A machine-learned model estimated all of the following values to approximate the stated functional; they are not calculations or measurements. Some random noise has been added.

For reference, the estimated HSE06 Eb (neutral pair from neutral constituents, energy released on pairing) for a S–F defect pair (S_{i}–F_{i}) in zinc telluride is about 1.7 eV.
Density functional theory with estimated HSE06 puts the binding energy of the complex (positive if bound) for neutral pair from neutral constituents for a nearest-neighbor Nb_Be–Moᵢ pair in bromellite (BeO) at 0.4 eV.
For the Hf-W pair ($\mathrm{Hf_{i}}$–$\mathrm{W_{Si}}$) in zinc-blende Si$_{0.5}$Ge$_{0.5}$ (ordered alloy structure), the estimated HSE06 binding energy (positive if they attract) (between neutral defects) is 2.2 eV.
Estimated HSE06 predicts the pairing energy (positive = bound) for neutral pair from neutral constituents for interstitial C next to interstitial Ti in diamond-cubic Ge (Fd-3m) to be about 2.48 eV.
Q: What is the estimated HSE06 binding energy (positive if they attract) (between neutral defects) for a sodium–tellurium defect pair (Na$_{\mathrm{Al}}$–Te$_{\mathrm{O}}$) in theta-Al$_{2}$O$_{3}$? A: about 2.8 eV.
Q: What is the estimated r2SCAN+rVV10 relaxed work of separation for an interface holding F at 5.9 atoms per nm² between Cu3Au(111) and zirconia(101) (tetragonal zirconia type) (remark: this method failed a lab check: a work of adhesion's change between two substrates)? A: about 1.3 J/m^2.
Going by estimated r2SCAN+rVV10, the work of separation (relaxed separated slabs minus the joined interface, per unit area, with the impurity on its preferred side) for rutile-structured zinc fluoride (110) coated with gold(001), with P at 1.9 atoms per nm² at the boundary (remark: this method failed a lab check: a work of adhesion's change between two substrates) should be 0.81 J/m^2.
